Rough figures, taken from calculations and perturbed at random

Crystal	Space group	Case	Theory	Remark	Result
4H-silicon carbide	-	F-O pair (F(i)–O(C))	approximate HSE06	-	binding energy (positive if they attract) (between neutral defects) 4.55 eV
wurtzite aluminum nitride	No. 186	Ti atom occupying an Al lattice site (Ti(Al))	approximate HSE06	-	transition level below conduction band (0/-1) 1.3 eV
baddeleyite-type hafnia	-	Sn-C pair (Sn(Hf)–C(O))	approximate HSE06	the host may rearrange around C_O–Sn_Hf(+6); C_O–Sn_Hf(+6) may not be converged	transition level above valence band (+6/+4) 1.74 eV
beta-gallium(III) oxide	-	Fe-C pair (Fe(Ga)–C(O))	approximate HSE06	the host may rearrange around C_O–Fe_Ga(+6); C_O–Fe_Ga(+6) may not be converged; C_O(+5) may not be converged	binding energy (positive if they attract) (C_O(+5) + Fe_Ga(+1) → C_O–Fe_Ga(+6)) 1.84 eV
wurtzite gallium(III) nitride	-	Si-O pair (Si(Ga)–O(N))	approximate HSE06	-	binding energy (positive if they attract) (between neutral defects) -0.72 eV
monoclinic zirconium dioxide	-	Ta-Si pair (Ta(Zr)–Si(Zr))	approximate HSE06	some electrons of Si_Zr–Ta_Zr(-2) may be the host's own; some electrons of Si_Zr(-2) may be the host's own	binding energy (positive if they attract) (Si_Zr(-2) + Ta_Zr(0) → Si_Zr–Ta_Zr(-2)) 0.3 eV
periclase (magnesia)	-	vacancy-Ga pair (Va(O)–Ga(Mg))	approximate HSE06	-	binding energy (positive if they attract) (between neutral defects) 1.29 eV
silicon-I	-	Cr-Sn pair (Cr(i)–Sn(Si))	approximate HSE06	-	binding energy (positive if they attract) (Fermi level at the valence band's top) 0.28 eV
2H-tungsten diselenide	No. 194	tungsten divacancy (Va(W)–Va(W))	approximate HSE06	the host may rearrange around v_W–v_W(-1)	transition level above valence band (-1/-2) 0.78 eV
alpha-aluminum oxide	-	oxygen–aluminum divacancy (Va(O)–Va(Al))	approximate HSE06	the host may rearrange around v_Al–v_O(+2)	transition level above valence band (+2/+1) 0.77 eV